YFe2Ni2B in Cmm2, No. 35 was studied in ML-r2SCAN, where its DOS(EF) equals 0.399 per eV per atom.
La6TiN2 in P-62m was studied in ML-r2SCAN+rVV10, where its DOS(EF) equals 0.85 per eV per atom.
Within ML-r2SCAN, Ti2Ga2N in C2/m is found to have a DOS(EF) of 0.407 per eV per atom.
CuCr4TiTe8 in F-43m, No. 216 was studied in ML-r2SCAN, where its DOS(EF) equals 0.271 per eV per atom.
Ba3CaZr8Ag4 in Immm was studied in ML-r2SCAN, where its DOS(EF) equals 0.81 per eV per atom.
LiNbVFeTe10 in Pm, No. 6 was studied in ML-r2SCAN+rVV10, where its DOS(EF) equals 0.306 per eV per atom.
Within ML-r2SCAN, PdZn4Al in P-3m1, No. 164 is found to have a DOS(EF) of 0.214 per eV per atom.
La2RhAu in R-3m, No. 166 was studied in ML-r2SCAN, where its DOS(EF) equals 0.467 per eV per atom.
Within ML-r2SCAN, SnRhPt4 in Cmmm, No. 65 is found to have a DOS(EF) of 0.87 per eV per atom.
ScV10Mo19Ru6 in P2, No. 3 was studied in ML-r2SCAN, where its DOS(EF) equals 0.581 per eV per atom.
Within ML-r2SCAN, Sr2Pt4Ge3Bi in P4_2nm, No. 102 is found to have a DOS(EF) of 0.448 per eV per atom.
Sc9ZnIn2 in P4/mmm was studied in ML-r2SCAN, where its DOS(EF) equals 0.701 per eV per atom.
Sc2MgSn3 in C2/c, No. 15 was studied in ML-r2SCAN, where its DOS(EF) equals 0.450 per eV per atom.
Ni3Al2 in Immm, No. 71 was studied in ML-r2SCAN, where its DOS(EF) equals 0.517 per eV per atom.
Mg4Sc2Ag5 in P2/m, No. 10 was studied in ML-r2SCAN, where its DOS(EF) equals 0.504 per eV per atom.
ordered SrGe1.5Sn0.5 in Fmmm, No. 69 was studied in ML-r2SCAN, where its DOS(EF) equals 0.386 per eV per atom.